Machine-learning estimates:

With ML-r2SCAN meta-GGA, we obtain for Y2Au8Sb in Immm an avg. Im ε_inter for λ from 800 to 2500 nm of 49.